Learned estimates of DFT results for materials that may not exist:

Within ML-r2SCAN with HSE06's shift, amorphous Si76B12Y7Al5 oxynitride with 25% N (remark: a learned potential made the glass; this method failed a lab check) is found to have a predicted Tauc gap of 5.40 eV.
Within ML-HSE06, NiHfSiAs3 (Cc) is found to have a predicted band gap of 0.00 eV.
Within ML-HSE06, the point defect Csᵢ in BiCsTe₂ (R3̄m) (remark: further charges may be stable) is found to have a transition level above valence band (+1/0) of 1.43 eV.
the interface of Sn₀.₁₂₅Ge₀.₈₇₅ with Al₀.₃₁₂₅Ga₀.₆₈₇₅As₀.₈₁₂₅Sb₀.₁₈₇₅, pseudomorphic on MgS₀.₉₃₇₅Te₀.₀₆₂₅(110) was studied in ML-HSE06 + spin-orbit coupling (remark: this method failed a lab check), where its electron barrier from the first layer into the second equals 0.41 eV.
Cd₃Pt/a-ZrO₂ was studied in ML-r2SCAN (remark: a learned potential made the glass), where its unrelaxed work of separation equals 0.74 J/m².
Within ML-r2SCAN, a neutral Ta vacancy in BaTaO3 (Pm-3m) (Ta-rich) is found to have a formation energy of 0.52 eV.
amorphous La₂O₃-K₂O-Ta₂O₅ (molar ratio 53:42:5) was studied in ML-r2SCAN+rVV10 (remark: a learned potential made the glass), where its density equals 5.17 g/cm³.
Within ML-r2SCAN, largely disordered Al₃Cd/a-HfO₂ (remark: a learned potential made the glass) is found to have a unrelaxed work of separation of 1.99 J/m².